Properties predicted by machine learning for known or invented materials (not simulated directly)

ML-r2SCAN gives Ba2Ru2O7 (Ima2, orthorhombic) an electronic permittivity by r2SCAN of 8.9.